Properties predicted by machine learning for possibly hypothetical materials.

Y2Hf8O19 [P-4m2] by ML-DFT (r2SCAN) → predicted least direct gap slope with log volume 1.93 eV
MgGe2F6 [C2/c] by ML-r2SCAN+rVV10 → predicted least direct gap slope with log volume 0.85 eV
InCuRaSe$_{3}$ [Cmcm, orthorhombic] by ML-r2SCAN+rVV10 → predicted least direct gap slope with log volume -3.73 eV
Ca3Ga4O9 [Cmm2] by ML-DFT (r2SCAN) → predicted least direct gap slope with log volume -2.63 eV
LaCuSn2Pb8S12 [Cm] by ML-DFT (r2SCAN) → predicted least direct gap slope with log volume 1.46 eV
ZnSb2 [P41212] by ML-DFT (r2SCAN) → predicted least direct gap slope with log volume -1.68 eV
Fe$_{2}$LiTe$_{3}$P$_{4}$Se$_{5}$ [Pc, monoclinic] by ML-DFT (r2SCAN) → predicted least direct gap slope with log volume 0.73 eV
SnCa$_{5}$S$_{6}$ [C2/m, monoclinic] by ML-r2SCAN+rVV10 → predicted least direct gap slope with log volume 4.28 eV
Mn4Nb2O9 [Cc] by ML-r2SCAN+U → predicted least direct gap slope with log volume 4.48 eV
Ba2ErK3O6 [P4/mmm] by ML-DFT (r2SCAN) (remark: 4f levels left out) → predicted least direct gap slope with log volume -0.54 eV
PtC$_{10}$N$_{2}$H$_{8}$Cl$_{4}$ [P-1, triclinic] by ML-r2SCAN+rVV10 → predicted least direct gap slope with log volume 0.41 eV
FrKCaIn2CuF12 [P-1] by ML-r2SCAN+U → predicted least direct gap slope with log volume 0.73 eV
Ni$_{2}$VLaNa$_{3}$F$_{13}$ [C2/c, monoclinic] by ML-r2SCAN+U → predicted least direct gap slope with log volume 0.47 eV
EuAs2P2HO12 [P-1, no. 2] by ML-DFT (r2SCAN) → predicted least direct gap slope with log volume -1.91 eV
Si$_{7}$F$_{16}$ [Cc, monoclinic] by ML-r2SCAN+rVV10 → predicted least direct gap slope with log volume -0.08 eV
V$_{3}$TiSi$_{3}$Ge$_{3}$O$_{24}$ [R3, rhombohedral] by ML-r2SCAN+U → predicted least direct gap slope with log volume -0.27 eV
HfS$_{2}$O$_{8}$ [P2$_{1}$3, cubic] by ML-DFT (r2SCAN) → predicted least direct gap slope with log volume -4.03 eV
AgLiF$_{2}$ [R-3m, rhombohedral] by ML-DFT (r2SCAN) → predicted least direct gap slope with log volume -1.33 eV
Ca$_{3}$Ni$_{4}$CrS$_{8}$O$_{32}$ [P-1, triclinic] by ML-r2SCAN+U → predicted least direct gap slope with log volume 0.08 eV
ordered Ga$_{0.5}$Al$_{0.5}$Br$_{2}$ [Pna2$_{1}$, orthorhombic] by ML-r2SCAN+rVV10 → predicted least direct gap slope with log volume 1.68 eV
NdYSiPbO7 [P-1] by ML-DFT (r2SCAN) (remark: 4f levels left out) → predicted least direct gap slope with log volume -3.82 eV
Fr(IF5)2(HF2) [I4/mcm] by ML-DFT (r2SCAN) → predicted least direct gap slope with log volume 0.69 eV
GdGe2Sb3Se8 [No. 3] by ML-r2SCAN+rVV10 → predicted least direct gap slope with log volume 2.18 eV
Ti$_{7}$Pa$_{8}$ZrNa$_{8}$O$_{40}$ [P2$_{1}$, monoclinic] by ML-DFT (r2SCAN) → predicted least direct gap slope with log volume -1.69 eV
Zr$_{6}$ThCa$_{6}$Li$_{2}$O$_{21}$ [Cmmm, orthorhombic] by ML-DFT (r2SCAN) → predicted least direct gap slope with log volume -0.31 eV
Ba6Te5S [C2/m] by ML-r2SCAN+rVV10 → predicted least direct gap slope with log volume 2.02 eV
V$_{15}$SbSi$_{8}$O$_{56}$ [R3, rhombohedral] by ML-DFT (r2SCAN) → predicted least direct gap slope with log volume -0.97 eV
CuTlGe$_{2}$F$_{11}$ [P2$_{1}$/c, monoclinic] by ML-DFT (r2SCAN) → predicted least direct gap slope with log volume 0.98 eV
Cs2Li2GeO4 [P-1] by ML-DFT (r2SCAN) → predicted least direct gap slope with log volume -5.43 eV
Na2SnF6 [P42/mnm] by ML-DFT (r2SCAN) → predicted least direct gap slope with log volume -1.96 eV
ZnSrSi$_{2}$O$_{6}$ [C2/c, monoclinic] by ML-DFT (r2SCAN) → predicted least direct gap slope with log volume -4.19 eV
P4N5Se3 [P-1] by ML-r2SCAN+rVV10 → predicted least direct gap slope with log volume 0.03 eV